Approximate values from a learned model for materials that may not exist (not first-principles results):

Sr3Ca4La6In4Rh (I4/mmm) by ML-DFT (r2SCAN) -> B_0 30.5 GPa
ordered AgRh2Ir3As4Te3.5Se4.5 (P3) by ML-r2SCAN+rVV10 -> B_0 130 GPa